Neural-network predictions for known or invented materials

According to ML-r²SCAN, Ni5GaSe (space group R-3m) has a width of hyperbolic range of 0.000 eV.
At the ML-r²SCAN level, Pd2Cu5Ga (space group P4/mmm) shows a width of hyperbolic range of 0.000 eV.
According to ML-r²SCAN, ordered Ba0.5Ca0.5MgIn3Sb3 (space group P4/nmm) has a width of hyperbolic range of 0.010 eV.
According to ML-r²SCAN, Cr4Au3 (space group I4/mmm) has a width of hyperbolic range of 0.000 eV.
According to ML-r²SCAN, Y2Rh3PdAs4 (space group P-4m2) has a width of hyperbolic range of 0.000 eV.
At the ML-r²SCAN level, CuRh3 (space group I4/mmm) shows a width of hyperbolic range of 0.000 eV.
At the ML-r²SCAN level, Zr4CuCr2Ga (space group R-3m) shows a width of hyperbolic range of 0.000 eV.
According to ML-r²SCAN, La3Mg9Ti16Ir8 (space group P3m1) has a width of hyperbolic range of 0.000 eV.